Formula, Space group, Method, Resistivity ρ at 300 K [μΩ·cm]
Ni2YB2C, "P42/mmc, tetragonal", ML-PBEsol+SOC, 26.6
Y5NS5, C2/m, ML-PBEsol, 28.9
Hf-Fe-In compound Hf2Fe2In, "Cmmm, orthorhombic", ML-r2SCAN, 32.2
Y7Ge5Pt6Rh3, "Imma, orthorhombic", ML-r2SCAN, 76